Learned estimates of DFT results (not simulated directly)

formula	symmetry	system	method	formation energy [eV]
YMgZrN3	Cmcm	point defect V_Zr[0], under zirconium-rich conditions	ML-r2SCAN	10.1
La2Mn2C2N	C2/m	point defect V_N[0], under nitrogen-rich conditions	ML-r2SCAN	2.7
TiCoPdSn	I-4m2	point defect V_Pd[0], under palladium-rich conditions	ML-r2SCAN	1.4
Mg	Pm-3m	point defect V_Mg[0], under magnesium-rich conditions	ML-r²SCAN+rVV10	0.9
Ra4TiSiO8	I4/mmm	point defect V_Ra[0], under radium-rich conditions	ML-r2SCAN	7.0
Y2FeTeO6	P2_1/c	point defect V_O[0], under oxygen-rich conditions	ML-r²SCAN+U	3.9
LiFe4N4	P4_2/m	point defect V_N[0], under nitrogen-rich conditions	ML-r2SCAN	1.3
BaMgS2	P3_121	point defect V_Ba[0], under barium-rich conditions	ML-r2SCAN	7.7
AlIrP	P-62m	point defect V_Ir[0], under iridium-rich conditions	ML-r2SCAN	1.5
Li2Tm2Mg2Pa2S11	Pmn21	neutral Mg vacancy, Mg-rich	ML-r2SCAN	5.1
Ta4Nb3Sn	P4/mmm	point defect V_Nb[0], under niobium-rich conditions	ML-r2SCAN	2.5
Mn2TaO6	P-31m	point defect V_Ta[0], under tantalum-rich conditions	ML-r2SCAN	11.6
AgAl3As2S2	I-4m2	neutral As vacancy, As-rich	ML-r2SCAN	4.1
Sr3Al3Ge2TaO14	P321	point defect V_Sr[0], under strontium-rich conditions	ML-r2SCAN	11.3
Fe2Ni3Rh	Cmmm	point defect V_Ni[0], under nickel-rich conditions	ML-r2SCAN	1.8
Sr2ZnGe2	C2/m	neutral Zn vacancy, Zn-rich	ML-r2SCAN	0.9
MgHg2Cd2S5	I-4m2	point defect V_Cd[0], under cadmium-rich conditions	ML-r²SCAN+rVV10	3.7
PdAu2Be6	Imma	point defect V_Be[0], under beryllium-rich conditions	ML-r²SCAN+rVV10	0.7
Gd4Zr3O12	P1	neutral Zr vacancy, Zr-rich	ML-r2SCAN	14.9
AsNi2O4	C2/m	point defect V_As[0], under arsenic-rich conditions	ML-r2SCAN	2.6
perovskite InCrO3	-	point defect V_In[0], under indium-rich conditions	ML-r²SCAN+U	5.9
Ag2HgGeTe3Se	Cm	neutral Ag vacancy, Ag-rich	ML-r²SCAN+rVV10	0.2
Ca6Mg10Zr5P9N6	I4/mmm	point defect V_P[0], under phosphorus-rich conditions	ML-r2SCAN	3.6
Al2ZnSi2As4Se14	Cm	point defect V_Se[0], under selenium-rich conditions	ML-r2SCAN	1.2